According to ML-r2SCAN+U and HSE06, Ag2NiTiS4 (P-42m) has a highest e31,f under substrate clamping of 0.14 C/m².

According to ML-r²SCAN, Ag3AsS4 (P-43n) has a κ_min of 0.49 W m⁻¹ K⁻¹.

According to ML-r2SCAN shifted to the HSE06 gap, CaRaO2 (R-3m) has an ideal PCE at 0.5 μm absorber thickness (direct transitions only) of 0 %.

At the ML-r²SCAN level, Ba5V3In2Ag3O17 (P-42_1m) (at 300 K) shows a κ_lat of 0.9 W m⁻¹ K⁻¹.

At the ML-r²SCAN level, Ag2Au3ZnGe4 (P-4m2) shows an average interband dielectric loss factor ε″ over the 800–2500 nm band of 50.

According to ML-r2SCAN shifted to the HSE06 gap + spin-orbit coupling, LiSrAuH6 (C2) has an absorption threshold for vertical transitions at α = 1 μm⁻¹ of 3.0 eV.

According to ML-r2SCAN+U, Li4La2Fe3F18 (Fmm2) has a d(log moment)/d(log volume) of 0.0.

At the ML-r2SCAN+rVV10 and r2SCAN level, PrSbSe2S2 (C2) shows a polaronic electron mass of 0.7 m_e.

According to ML-r2SCAN+rVV10, Bi(TeO3)F (Pm) has a splitting between the lowest and second-lowest conduction bands of 0.4 eV.

At the ML-r2SCAN+rVV10 level, BeZr6Cl12 (R-3) shows an electron eff. mass (ab plane) of 9 m_e.

At the ML-r2SCAN+rVV10 level, rhombohedral Ga2O3 (10-11) on top of orthorhombic CsS (011) shows a smallest cross-interface atomic separation of 2.4 Å.

According to ML-r2SCAN and r2SCAN+rVV10, Be3Zn4Te4P3Se9 (C2/m) has an electronic part of the polarisability (αel) of 85 Å³ per formula unit.

At the ML-r²SCAN level, Pd3Si2P (Cmc21) shows an absorptive part of the interband relative permittivity at 1.5 eV of 21.

At the ML-r²SCAN level, Co3Zn2 (R-3m) shows a cohesive energy Ec of 3.4 eV/atom.

According to ML-r²SCAN, titanium(III) sulfide (Fdd2) has a volume-normalized absorption cross section of a small nanosphere in water (700–1350 nm) of 9 μm²/μm³.

According to ML-r2SCAN+rVV10, Al (001) on baddeleyite-structured ZrO2 (111) (remark: this method failed a lab check) has a wetting angle θ of 97 °.